# Machine-learning estimates for possibly hypothetical materials (not calculations)

[ML-r2SCAN+rVV10 with HSE06 band edges] Cu3Au(111) on SnO(001) (litharge structure): Schottky barrier to the conduction band = -0.33 eV
[ML-r2SCAN+rVV10 with HSE06 band edges] Nb(110)/La-terminated X1 oxyorthosilicate-structured La2SiO5(010) stack: Schottky barrier to the conduction band = 1.73 eV
[ML-r2SCAN+rVV10 with HSE06 band edges] Os(0001)/matlockite-structured BiOCl(001) stack: Schottky barrier to the conduction band = 0.08 eV
[ML-r2SCAN+rVV10 with HSE06 band edges] W(110) on BiOCl(001) (matlockite structure): Schottky barrier to the conduction band = -0.11 eV
[ML-r2SCAN+rVV10 with HSE06 band edges] Re(0001)/ilmenite-structured MgTiO3(0001) stack: Schottky barrier to the conduction band = 1.21 eV
[ML-r2SCAN+rVV10 with HSE06 band edges] Ta(110)/wolframite-structured ZnWO4(010) stack: Schottky barrier to the conduction band = 0.39 eV
[ML-r2SCAN+rVV10 with HSE06 band edges] Sb(0001)/Al2O3(0001) (corundum type) stack: Schottky barrier to the conduction band = 5.50 eV
[ML-r2SCAN+rVV10 with HSE06 band edges] Ir(001)/rock salt-structured LiCl(001) stack: Schottky barrier to the conduction band = 4.23 eV
[ML-r2SCAN+rVV10 with HSE06 band edges] Ag(111)/scheelite-structured CaWO4(112) stack: Schottky barrier to the conduction band = 1.36 eV
[ML-r2SCAN+rVV10 with HSE06 band edges] Pd(001)/orthorhombic perovskite-structured CaZrO3(001) stack: Schottky barrier to the conduction band = 2.51 eV
[ML-r2SCAN+rVV10 with HSE06 band edges] Pt(111)/scheelite-structured HfGeO4(112) stack: Schottky barrier to the conduction band = 3.37 eV
[ML-r2SCAN+rVV10 with HSE06 band edges] Au(111)/calcite-structured CaCO3(10−14) stack: Schottky barrier to the conduction band = 4.48 eV
[ML-r2SCAN+rVV10 with HSE06 band edges] Pd(001)/rutile-structured ZnF2(110) stack: Schottky barrier to the conduction band = 1.85 eV
[ML-r2SCAN+rVV10 with HSE06 band edges] Ta(110)/Hf-terminated orthorhombic perovskite-structured SrHfO3(101) stack: Schottky barrier to the conduction band = 1.94 eV
[ML-r2SCAN+rVV10 with HSE06 band edges] CuZn(110) on BaO-ended BaZrO3(001) (cubic perovskite structure): Schottky barrier to the conduction band = 1.88 eV
[ML-r2SCAN+rVV10 with HSE06 band edges] Mo(110)/zircon-structured ScPO4(100) stack: Schottky barrier to the conduction band = 1.97 eV